compound  method  Gibbs energy of GB segregation [eV]
technetium in aluminum at 750 K  ML-r2SCAN  -0.27
Ni in Rh at 700 K  ML-r2SCAN  -0.21
Hf in Ru at 800 K  ML-r2SCAN  -0.45
tin in copper at 800 K  ML-r2SCAN  -0.60